Machine-learning estimates, not calculations

- monoclinic ZrO2 in P21/c, (Cl(O) + Cu(Zr)) complex: ML-HSE06 E_bind for (Cl(O)-Cu(Zr)) (q = +3) formed from Cl(O) (q = +3) + Cu(Zr) (q = 0) (positive = bound) 2.03 eV
- GaAs, (Na(Ga) + Na(i)) complex: estimated HSE06 E_bind for neutral pair from neutral constituents (positive = bound) 1.88 eV
- CdTe, (Ba(Cd) + P(Te)) complex: ML-predicted HSE06 (remark: shallow levels aren't counted) (1+/1-) level relative to the valence band maximum 0.23 eV
- α-Al2O3 in R-3c, Ge on Al's site next to interstitial Cu: ML-estimated HSE06 E_bind for (Ge(Al)-Cu(i)) (q = -2) formed from Ge(Al) (q = -1) + Cu(i) (q = -1) (positive = bound) 1.55 eV
- o-HfO2 in Pca21, (W(Hf) + Cu(i)) complex: ML-predicted HSE06 (remark: shallow levels aren't counted) (4+/3+) level relative to the valence band maximum 1.76 eV
- HfSiO4 in I41/amd, (As(Si) + V(O)) complex: ML-predicted HSE06 (remark: shallow levels aren't counted) (1+/1-) level relative to the valence band maximum 4.91 eV
- ZrSiO4 in I41/amd, diffusion of interstitial Sb, zircon-type, 1- charge state: ML-r²SCAN migration barrier 0.51 eV
- cubic In2O3, (Hf(In) + Si(O)) complex: estimated HSE06 (remark: shallow levels aren't counted) (5+/3+) level relative to the valence band maximum 1.55 eV